ML-DFT (r2SCAN) predicts that Mn3Al2SnO5F7 in P-1 has a bulk over shear modulus of 2.24.
ML-DFT (r2SCAN) predicts that SrFe3Al2 in Pmc21 has a bulk over shear modulus of 1.57.